Predictions of a model fitted to DFT for materials that may not exist (not simulated directly):

formula	space group	system	method	result
Ir5Li3S10	P1	-	ML-r2SCAN+U	predicted band gap 0.96 eV
Ta5SiB2	I4/mcm	-	ML-r²SCAN	compression modulus 251 GPa
GaAl2YLa2O9	C2/m	-	ML-PBEsol+U	static ε_r 28.1
Mn3Al7	Im-3m	(111) surface	ML-r²SCAN	electron work function 4.24 eV
CSe(120)	P42/m	-	ML-r2SCAN+rVV10	surface energy σ 0.14 J m⁻²
AlVCa3	P21/m	-	ML-r²SCAN	unscreened plasma frequency 1.70 eV
ML MoSe2/Ti (11-20)	-	-	ML-r2SCAN+rVV10	ideal work of separation (unrelaxed) 3.27 J m⁻²
GaZnTa4C2	P-6m2	-	ML-r²SCAN	unscreened plasma frequency 3.78 eV